crystal; symmetry; method; remark; result
Ru₄Co₃KO₁₂; Im-3; ML-r²SCAN+U; -; bulk modulus B 222 GPa
Fm-3m ErAs(100) on Fm-3m Cu(111), fit 4; -; ML-r²SCAN+rVV10; this method failed a lab check; W_sep 1.9 J m-2